Rough figures, taken from calculations and perturbed at random

approximate HSE06 predicts that an extra H atom between lattice sites immediately neighbouring Mg substituting for Al in α-Al2O3 [R-3c] has a thermodynamic charge transition level (0/-2) from the valence band of 5.98 eV.
approximate HSE06 gives Ti occupying one Hf site and H at an interstitial site on neighbouring sites in ferroelectric orthorhombic HfO2 a (-2/-3) level measured from the valence band maximum of 5.41 eV.
approximate HSE06 predicts that the N_O-Zn_Ga pair in crystalline InGaZnO4, with Ga and Zn ordered in rows has an energy released by the reaction N_O(-1) + Zn_Ga(-1) → N_O–Zn_Ga(-2) of -0.36 eV.
approximate HSE06 predicts that C on O's site next to Ge on Si's site in α-quartz SiO2 [P3221] (remark: C_O–Ge_Si(+3) can rearrange into a lower defect; C_O–Ge_Si(+3) has rearranged away from the named sites; C_O–Ge_Si(+3) may not be converged; C_O–Ge_Si can rearrange into a lower defect; the host may rearrange around C_O–Ge_Si(+3)) has a fixed-charge binding energy (q = +3) of 2.2 eV.
approximate HSE06 predicts that N on C's site next to a vacancy of C in 3C-SiC [F-43m] has a binding energy (attraction positive) for N_C(+1) + v_C(0) + e⁻ → N_C–v_C(0) of 0.44 eV.
approximate HSE06 gives the 1NN complex of the Sn-on-In substitution with Zr occupying one In site in bixbyite In2O3 a binding energy with pair and constituents neutral of -0.65 eV.
approximate HSE06 gives N on O's site next to a vacancy of O in β-Ga2O3 a binding energy evaluated at the host's own trapped hole's level of -3.02 eV.
approximate HSE06 predicts that a complex of one C atom in place of a host O atom and the N-on-O substitution at nearest-neighbour separation in monoclinic ZrO2 [P21/c] (remark: a level of C_O–N_O may be missing) has a +2/+1 ionization level above the VBM of 3.45 eV.
approximate HSE06 gives the Bi_Si-V_Si pair, q = -1 in silicon (unpaired electrons: 2) (remark: If the spin changes on the way, to 0 unpaired electrons, the barrier in r2SCAN could be as low as 1.65 eV; If the spin changes on the way, to 0 unpaired electrons, the barrier in HSE06 could be as low as 1.52 eV) a long-range migration barrier (in all three dimensions) of 1.7 eV.
approximate HSE06 predicts that Si on the B sublattice and the Si_B substitutional defect on neighbouring sites in bulk hexagonal BN has a pair binding energy (Si_B(+1) + Si_B(+1) → Si_B–Si_B(+2)) of -0.73 eV.
approximate HSE06 predicts that the Al_Ti-Mg_Ti pair in rutile TiO2 (remark: sensitive to the host's soft mode) has a E_B (neutral) of 0.66 eV.
approximate HSE06 gives a complex of the P-on-Si substitution and the H interstitial at nearest-neighbour separation in Si2N2O [Cmc21] (remark: some electrons of P_Si–H_i(-4) may be the host's own; P_Si–H_i(-4) may not be converged; the host may rearrange around P_Si–H_i(-4); some electrons of P_Si(-3) may be the host's own) a binding energy (positive if they attract) (P_Si(-3) + H_i(-1) → P_Si–H_i(-4)) of -0.41 eV.
approximate HSE06 predicts that In on the Ga sublattice with a single Zn atom replacing Ga as its nearest neighbour in wurtzite GaN [P63mc] has a transition level below conduction band (0/-1) of 2.66 eV.
approximate r2SCAN predicts that vacancy-assisted Li on Zn sites (with V_Zn) in charge state -3 in ZnO (wurtzite) (remark: The guest and the vacancy have formal charges of one sign, so they may repel, and be kept together only by the definition) has a migration enthalpy (within the (0 0 1) plane) of 1.52 eV.
approximate HSE06 predicts that a V_La vacancy beside Y in place of one La atom in A-La2O3 (remark: the host may rearrange around Y_La–v_La(0); the host may rearrange around Y_La–v_La(-1)) has a transition level above valence band (0/-1) of 0.97 eV.
approximate HSE06 gives O occupying one N site adjacent to a single O atom replacing N in wurtzite AlN a binding energy for E_F pinned at the valence band's top of -0.59 eV.
approximate HSE06 predicts that a nearest-neighbor pair of a Li_i interstitial and a V_Ga vacancy in zinc-blende GaAs (remark: the atom fills the vacancy; v_Ga can rearrange into a lower defect) has a binding energy for E_F pinned at the valence band's top of 0.44 eV.
approximate r2SCAN gives mobile interstitial Si in the 0 charge state in Y2O3 [Ia-3] (bixbyite) an energy barrier for diffusion (excluding formation) (in all three dimensions) of 1.41 eV.